# Properties predicted by machine learning for real and hypothetical materials (not first-principles results)

Formula  Space group  System  Theory  Remark  Result
V2Zn3Co6N4  C222  (010) surface  ML-r2SCAN meta-GGA  -  E_vac − E_F 4.27 eV
Y2Mg2O5  Pnnm  -  ML-r2SCAN+U  -  estimated energy gap 4.15 eV
Ba4OSe3  Pmmm  -  ML-r2SCAN+rVV10  -  hole effective mass 0.91 m0
amorphous Sm0.7Zn0.3O1.35 on Si  -  -  ML-r2SCAN with hybrid band edges  a learned potential made the glass; this method failed a lab check; 4f levels left out  ΔE_c (Sm0.7Zn0.3O1.35 relative to Si) 1.08 eV
RbNa7P2O10  I4mm  -  ML-HSE06 hybrid DFT  -  estimated energy gap 4.89 eV
NaAmZn(SO4)3  R3c  -  ML-HSE06 hybrid DFT  -  estimated energy gap 3.37 eV
amorphous Ge31Se28Te41  -  -  ML-r2SCAN+rVV10  a learned potential made the glass  Young's modulus (Y) 19.2 GPa
Ba3Ca6Sc4Al2Ge6  Pmma  -  ML-r2SCAN meta-GGA  -  free-carrier plasma frequency 1.35 eV